Surrogate-model predictions

tetragonal WSi2(110)/rhombohedral RbLuSe2(11-20) interface
functional: ML-predicted r2SCAN+rVV10
remark: this method failed a lab check: work of separation
work of separation W_sep: 1.12 J/m²

tetragonal Sn(100)/anti-ThCr2Si2-type La2BiO2(103) interface
functional: ML-predicted r2SCAN+rVV10
work of separation W_sep: 0.91 J/m²

tetragonal PdHg(111)/cubic LaS(100) interface
functional: ML-predicted r2SCAN+rVV10
work of separation W_sep: 2.05 J/m²

R-3m PtCoO2(01-12) on P42/ncm AuBr(001)
functional: ML-predicted r2SCAN+rVV10
remark: this method failed a lab check: work of separation
work of separation W_sep: 0.43 J/m²

P4/mmm PdHg(110) on Fd-3m Ge(110)
functional: ML-predicted r2SCAN+rVV10
remark: this method failed a lab check: work of separation
work of separation W_sep: 1.75 J/m²

bcc Mo(110)/tetragonal Nb3Si2(111) interface
functional: ML-predicted r2SCAN+rVV10
work of separation W_sep: 4.36 J/m²

cubic ZrRh3(110)/cubic ZnS(110) interface
functional: ML-predicted r2SCAN+rVV10
remark: this method failed a lab check: work of separation
work of separation W_sep: 2.4 J/m²

P6/mmm ThNi2(0001) on Pnma Sr3GeO(100)
functional: ML-predicted r2SCAN+rVV10
remark: this method failed a lab check: work of separation
work of separation W_sep: 1.83 J/m²